A machine-learned model estimated all of the following values to approximate the stated functional; they are not calculations or measurements. Some random noise has been added.

Evaluating the binding energy (drop in energy from two distant neutral defects to one neutral pair) for the first-neighbour pair formed by the Hf interstitial and Cl at an interstitial site in fluorite CaF2 with ML-HSE06 gives 7.9 eV.
We report the ML-HSE06 pair dissociation energy (energy needed to split the neutral pair into isolated neutral defects) for the 1NN complex of an interstitial Mn atom with F occupying one O site in cuprite Cu2O as about 2.5 eV.
Estimated binding energy for Li occupying one Ga site as a nearest neighbour of the S-on-N substitution in GaN (remark: all defects neutral) (ML-HSE06): 3.9 eV.
For the centre in ZnS (F-43m) resulting from the capture of an interstitial Cu atom by a vacant S site, the ML-HSE06 neutral binding energy (referenced to the two isolated neutral defects, positive if pairing is favoured) is 2.39 eV.
Density functional theory with ML-HSE06 puts the defect-pair binding energy for a pair of adjacent defects in SiO2 (P3221) comprising the Te-on-O substitution and a single As atom replacing O (remark: all defects neutral) at 0.7 eV.
Property: neutral complex binding energy; system: the first-neighbour pair formed by one Be atom in place of a host Ga atom and a vacancy left by a missing Ga atom in GaSb (F-43m); ML-HSE06 value: 0.24 eV.
Our ML-HSE06 estimate of the binding energy (cost of moving the two defects far apart, all species neutral) for the nearest-neighbour configuration of one vanadium atom in place of a host W atom and a single Re atom replacing W in monolayer WSe2 is about 1.2 eV.
At the ML-HSE06 level, the binding energy (neutral pair relative to its separate neutral parts, positive if bound) for one Br atom in place of a host Sb atom next to O at a site normally held by Sb in zinc-blende GaSb is about 1.16 eV.
